These calculated values have been blurred a little, so none is exact.

When Au migration by the interstitial mechanism in Si2N2O (Cmc21, orthorhombic, charge -1) is treated with approximate HSE, the migration energy along [0 0 1] is about 0.57 eV.
Here the electron barrier from the first layer into the second layer for the GaAs/In₀.₁₈₇₅Al₀.₅Ga₀.₃₁₂₅As heterojunction, coherently strained to (110)-oriented GaAs is given by approximate HSE06 with spin–orbit coupling as about 0.29 eV.
Based on approximate r²SCAN, the segregation energy at the most favourable site for Ir with Co in solid solution (500 K) is estimated at -0.2 eV.
Modelling migration of the Hf interstitial in tetragonal SnO (q=+2) (remark: r2SCAN's barrier changed by +0.37 eV from the smaller supercell to the larger, so it may not be converged in the cell's size; In r2SCAN a form with the displaced host atom further from the guest, or the host further rearranged, lies up to 0.5 eV below the lowest compact form) with approximate r²SCAN, one finds that the migration barrier within the (0 0 1) plane is about 2.7 eV.
Modelling Pb_Ge or Pb_Si at the interface between Si and the Si₀.₇₅Ge₀.₂₅(001) substrate (2D concentration of 1.66×10¹⁴ atoms per cm²) (remark: the alloy is an ordered stand-in) with approximate HSE, one finds that the segregation energy relative to bulk silicon is 0.0 eV.
Within the approximate r2SCAN+rVV10 approximation, the unrelaxed work of adhesion for 1L-TiS₃ on an Ag (111) electrode takes the value 1.05 J/m2.
The approximate HSE06 (VASP, unrelaxed, k points: 2) result for the change in electron Schottky barrier height of an amorphous Ti₀.₅₀Ge₀.₅₀ contact on Ge (sample 2) with B at void site 1 of the film, next to 3 Ti and 5 Ge atoms is 0.0 eV.
In approximate HSE, the pair binding energy (neutral pair from neutral constituents, isolated defects minus complex) associated with P on Si's site next to interstitial H in diamond cubic Si (Fd-3m) is about 1.9 eV.
The short answer is that the approximate r²SCAN partitioning energy (bulk GaP minus bulk Si) for Li as an interstitial at the interface of GaP on Si(001) (1.69×10¹⁴ per cm²) is about 0.42 eV.
For the hexagonal Tc (101̄1)/zircon-type HfSiO₄ (110) interface (remark: this method failed a lab check: a barrier's change between two metals on one substrate), the barrier height ΦBp expected from approximate r2SCAN+rVV10 with HSE06 band edges is about 4.73 eV.
Approximate HSE transition level ε(-/0) measured from the VBM for B at the Si position paired with a vacancy on the Si sublattice (B_Si–V_Si) in zinc-blende Si₀.₅Ge₀.₅ (compositionally ordered alloy) (remark: B_Si–v_Si can rearrange into a lower defect): about -0.05 eV.
We consider the AlAs₀.₀₆₂₅P₀.₉₃₇₅/GaAs heterojunction, coherently strained to (001)-oriented GaAs, for which the approximate HSE06 with spin–orbit coupling hole barrier from the first layer into the second layer is about -0.8 eV.
The electron barrier from the bottom layer into the top layer that approximate r2SCAN+rVV10 with HSE06 band edges assigns to a vertical SnSe₂/MoS₂ heterostructure of monolayers is about -0.77 eV.
If you need the unrelaxed W_sep for a crystalline Os gate electrode on a-Al₂O₃, with 7 O/nm² at the interface (remark: a learned potential made the glass), approximate r²SCAN gives about 1.43 J/m2.
Approximate r²SCAN | vacancy-mediated Ti diffusion on the Ru sublattice in hcp Ru | vacancy formation energy | 3.27 eV
